A fitted model's guesses for real and hypothetical materials.

Calculations on interstitial H in Y3InO6 (space group R-3) with an ML model of the study of a defect (r²SCAN, against HSE06's band edges, with one trapped carrier's self-interaction removed) (remark: further charges may be stable) yield a defect formation energy at mid-gap under the most favorable growth conditions of 0.90 eV.

With ML-r²SCAN with HSE06 band edges, we obtain for Pd on In's site in La3NbIn2O10 (space group Cm) (in the growth that favours it most) (remark: further charges may be stable) a defect formation energy E^f for a mid-gap Fermi level of 0.73 eV.

Calculations on an Y antisite on the Ag site in monoclinic Li₃Y₄AgSe₂S₆ (space group C2/m, No. 12) (in the growth that favours it most) with ML-r²SCAN+rVV10 with HSE06 band edges (remark: further charges may be stable) yield a defect formation energy E^f for a mid-gap Fermi level of 0.92 eV.

With ML-r²SCAN with HSE06 band edges, we obtain for F replacing O in double perovskite Ca₂LuSbO₆ (in the growth that favours it most) (remark: further charges may be stable) a defect formation energy E^f for a mid-gap Fermi level of 0.65 eV.

With an ML model of the study of a defect (r²SCAN, against HSE06's band edges), we obtain for H in an interstitial position in monoclinic Bi₂O₂(SO₄) (space group C2/c, No. 15) (remark: further charges may be stable) a defect formation energy at mid-gap under the most favorable growth conditions of 0.71 eV.

With ML-r²SCAN with HSE06 band edges, we obtain for a native Sc interstitial in orthorhombic Sc₃Ta₂NbO₁₂ (space group Pmc2₁, No. 26) (in the growth that favours it most) (remark: further charges may be stable) a defect formation energy E^f for a mid-gap Fermi level of -1.30 eV.

With ML-r²SCAN with HSE06 band edges, we obtain for Al replacing Be in tetragonal ZnBeSi₂N₄ (space group I-4, No. 82) (in the growth that favours it most) (remark: further charges may be stable) a defect formation energy E^f for a mid-gap Fermi level of -0.49 eV.

With ML-r²SCAN with HSE06 band edges, we obtain for Tc on Ta's site in Sr2CoTaSe6 (space group C2/m) (in the growth that favours it most) (remark: further charges may be stable) a defect formation energy E^f for a mid-gap Fermi level of 0.34 eV.

Calculations on Y replacing Pb in monoclinic NaPbB₅O₉ (space group P2₁/c, No. 14) (in the growth that favours it most) with ML-r²SCAN with HSE06 band edges (remark: further charges may be stable) yield a defect formation energy E^f for a mid-gap Fermi level of 0.98 eV.

Calculations on an In antisite on the Bi site in monoclinic Bi₃InSn₂Se₈ (space group C2/m, No. 12) (in the growth that favours it most) with ML-r²SCAN+rVV10 with HSE06 band edges (remark: further charges may be stable) yield a defect formation energy E^f for a mid-gap Fermi level of 0.11 eV.

Calculations on Zn on Ga's site in GaAs (space group P63mc) (in the growth that favours it most) with ML-r²SCAN with HSE06 band edges (remark: further charges may be stable) yield a defect formation energy E^f for a mid-gap Fermi level of -0.25 eV.

Calculations on a native Se interstitial in rhombohedral Cu₃TaTe₃Se (space group R3m, No. 160) (in the growth that favours it most) with ML-r²SCAN with HSE06 band edges (remark: further charges may be stable) yield a defect formation energy E^f for a mid-gap Fermi level of 2.08 eV.

Calculations on an Al vacancy defect in orthorhombic ordered In₀.₂Al₀.₈As (space group Imm2, No. 44) (in the growth that favours it most) with ML-r²SCAN with HSE06 band edges (remark: further charges may be stable) yield a defect formation energy E^f for a mid-gap Fermi level of 2.53 eV.

Calculations on As replacing Se in orthorhombic ordered Sr₀.₂₅Ca₀.₇₅Se (space group Cmmm, No. 65) with an ML model of the study of a defect (r²SCAN+rVV10, against HSE06's band edges) (remark: further charges may be stable) yield a defect formation energy at mid-gap under the most favorable growth conditions of 0.65 eV.

Calculations on Cl replacing O in monoclinic Ni₅ZnO₆ (space group C2/m, No. 12) (in the growth that favours it most) with ML-r²SCAN with HSE06 band edges (remark: further charges may be stable) yield a defect formation energy E^f for a mid-gap Fermi level of 2.72 eV.

With ML-r²SCAN+rVV10 with HSE06 band edges, we obtain for a Se vacancy defect in orthorhombic BiScSe₃ (space group Cmc2₁, No. 36) (in the growth that favours it most) (remark: further charges may be stable) a defect formation energy E^f for a mid-gap Fermi level of 1.52 eV.